{"compound": "Hf3BaN4", "space_group": "P6_3/mmc", "system": "(11-20)-oriented surface", "method": "an ML model of the study of adsorption in HSE06 (starting from r²SCAN's structures)", "hybrid-DFT (HSE06) adsorption energy for *H [eV]": -0.95}
{"compound": "Sn2SrAs2", "space_group": "P6_3/mmc", "system": "(10-10)-oriented surface", "method": "an ML model of the study of adsorption in HSE06 (starting from r²SCAN+rVV10's structures)", "hybrid-DFT (HSE06) adsorption energy for *O [eV]": 0.38}
{"compound": "Ga2Au15La2", "space_group": "R-3m", "system": "(10-11)-oriented surface", "method": "ML-r²SCAN", "*COOH adsorption energy ΔE from r2SCAN [eV]": -1.20}
{"compound": "Nb2Ta2C3", "space_group": "R-3m", "system": "(10-17)-oriented surface", "method": "an ML model of the study of adsorption in HSE06 (starting from r²SCAN's structures)", "hybrid-DFT (HSE06) adsorption energy for *O [eV]": -2.23}
{"compound": "SnIn3Sr2", "space_group": "Cm", "system": "(010)-oriented surface", "method": "an ML model of the study of adsorption in HSE06 (starting from r²SCAN's structures)", "hybrid-DFT (HSE06) adsorption energy for *H [eV]": -0.21}
{"compound": "Cd3Y2Si", "space_group": "Pmc2_1", "system": "(100)-oriented surface", "method": "ML-RPBE", "C adsorption energy (RPBE) [eV]": 2.17}
{"compound": "W3NiSi3", "space_group": "Cmcm", "system": "(001) surface", "method": "ML-RPBE", "H adsorption energy (RPBE) [eV]": -0.48}
{"compound": "OsCo3Y2", "space_group": "P6_3/mmc", "system": "(10-10)-oriented surface", "method": "ML-RPBE", "N adsorption energy (RPBE) [eV]": -1.69}
{"compound": "RuNi3Sb3", "space_group": "P6_3/mmc", "system": "(10-10)-oriented surface", "method": "an ML model of the study of adsorption in HSE06 (starting from r²SCAN's structures)", "hybrid-DFT (HSE06) adsorption energy for *H [eV]": -0.65}
{"compound": "BiAlPt2Zr2", "space_group": "I-42d", "system": "(116)-oriented surface", "method": "an ML model of the study of adsorption in HSE06+D4 (starting from r²SCAN+rVV10's structures)", "sulfur adsorption energy E_ads at the HSE06-D4 level [eV]": -2.68}
{"compound": "Ca6NiMn", "space_group": "P4/mmm", "system": "(210)-oriented surface", "method": "ML-RPBE", "H adsorption energy (RPBE) [eV]": -0.61}
{"compound": "Pd5Mg12", "space_group": "P4/mmm", "system": "(113) surface", "method": "ML-RPBE", "N adsorption energy (RPBE) [eV]": -0.05}
{"compound": "MgFe8Hf3", "space_group": "R3m", "system": "(0001)-oriented surface", "method": "ML-r²SCAN", "r2SCAN-calculated sulfur adsorption energy ΔE_S [eV]": -3.12}
{"compound": "Ac2Y2Cd4Ga10Ir", "space_group": "Pm", "system": "(11-1) surface", "method": "ML-RPBE", "CO adsorption energy using the revised PBE functional of Hammer, Hansen and Nørskov [eV]": -1.19}
{"compound": "C5H4ClN3O2", "space_group": "Pnma", "system": "(001)-oriented surface", "method": "an ML model of the study of adsorption in HSE06+D4 (starting from r²SCAN's structures)", "CO adsorption energy (HSE06+D4) [eV]": -0.19}
{"compound": "CaLi4C18As", "space_group": "P3m1", "system": "(11-22)-oriented surface", "method": "ML-r²SCAN", "r2SCAN-calculated sulfur adsorption energy ΔE_S [eV]": -1.84}